Surrogate-model predictions

cubic RuAl(100)/cubic Fe(100) interface; ML-predicted r2SCAN+rVV10; work of separation per unit area: 6.26 J/m²